Values estimated by a neural network for possibly hypothetical materials

Calculations on amorphous Si21In40Te39 with ML-r2SCAN with HSE06's shift (remark: a learned potential made the glass; this method failed a lab check) yield an estimated Tauc gap of 0.5 eV.
With ML-r2SCAN with HSE06's shift, we obtain for amorphous magnesium-arsenic-tellurium (13 at.% Mg, 26 at.% As and 61 at.% Te) (remark: a learned potential made the glass; this method failed a lab check) an estimated Tauc gap of 0.9 eV.
With ML-r2SCAN with HSE06's shift, we obtain for amorphous Ge33Sc19Te27Se21 (remark: a learned potential made the glass; this method failed a lab check) an estimated Tauc gap of 1.0 eV.
Calculations on amorphous Ge36Si12As17Te35 with ML-r2SCAN with HSE06's shift (remark: a learned potential made the glass; this method failed a lab check) yield an estimated Tauc gap of 0.5 eV.